Estimated by a model fitted to DFT

According to ML-predicted HSE06, In substituting for Ce as a nearest neighbour of the V_Ce defect in ceria (CeO2) (Fm-3m) has a fixed-charge binding energy (q = -1) of 0.61 eV.
At the ML-HSE06 level, Sb on interstitial sites carrying total charge +3 in Sc2O3 (Ia-3) (bixbyite) shows a migration enthalpy of 1.75 eV.
According to ML-estimated HSE06, a complex of Ge substituting for Si and an In_Si substitution in β-Si3N4 has a stabilization energy of the pair in Ge_Si(0) + In_Si(-1) → Ge_Si–In_Si(-1) of -0.09 eV.
At the ML-HSE06 level, one Lu atom in place of a host Hf atom directly beside Si occupying one Hf site in polar orthorhombic HfO2 (Pca21) (remark: shallow levels aren't counted) shows a +2/+1 ionization level above the VBM of 0.42 eV.
According to estimated HSE06, a nearest-neighbor pair of interstitial O and a Ni atom at an interstitial site in diamond has a binding energy (positive if they attract) (Ni_i(0) + O_i(0) → Ni_i–O_i(0)) of 1.63 eV.
According to ML-HSE06, the nearest-neighbour configuration of C occupying one O site and interstitial Be in α-quartz SiO2 (P3221) has a binding energy, neutral complex from neutral partners of 4.39 eV.
According to ML-predicted HSE06, the nearest-neighbour configuration of Mn at an interstitial site and the Y_Ti substitutional defect in anatase TiO2 has a binding energy (positive if they attract) (between neutral defects) of 2.5 eV.
At the ML-predicted HSE06 level, the Al_Ga-As_Ga pair in cubic GaAs (remark: shallow levels aren't counted) shows a ε(+2/+1) − E_V of 0.46 eV.
At the estimated HSE06 level, a complex of a single Ca atom replacing Ga and an interstitial Be atom at nearest-neighbour separation in β-Ga2O3 shows a charge-neutral pair binding energy of 4.33 eV.
According to estimated HSE06, a nearest-neighbor pair of a Sn atom occupying a Zn site and a Ca atom occupying a Zn site in wurtzite ZnO has a binding energy associated with Ca_Zn(0) + Sn_Zn(+1) → Ca_Zn–Sn_Zn(+1) of 0.03 eV.
At the ML-predicted HSE06 level, a nearest-neighbor pair of an extra, interstitial F atom and a vacant N site in wurtzite GaN (P63mc) (remark: shallow levels aren't counted) shows a thermodynamic charge transition level (+2/0) from the valence band of 1.19 eV.
At the ML-estimated HSE06 level, Ta on In's site next to interstitial H in zinc-blende InP shows a pair binding energy for a Fermi level at the conduction band's bottom of 0.8 eV.
At the surrogate HSE06 level, As replacing a Ti atom next to Mg at a Ti site in tetragonal SrTiO3 shows a binding energy (positive if they attract) (As_Ti(+1) + Mg_Ti(-2) → As_Ti–Mg_Ti(-1)) of 0.1 eV.
According to ML-HSE06, Hf on Ga's site next to Sr on Ga's site in crystalline InGaZnO4, with Ga and Zn ordered in rows has a fixed-charge binding energy for Hf_Ga(+1) + Sr_Ga(+1) → Hf_Ga–Sr_Ga(+2) of -0.01 eV.
At the surrogate HSE06 level, a vacancy of N next to interstitial Be in orthorhombic Si2N2O (remark: shallow levels aren't counted) shows a thermodynamic charge transition level (+1/0) from the valence band of 4.9 eV.
According to ML-predicted HSE06, a manganese atom at an interstitial site paired with an extra, interstitial nickel atom in A-La2O3 has an association energy for Mn_i(-1) + Ni_i(0) → Mn_i–Ni_i(-1) of 0.55 eV.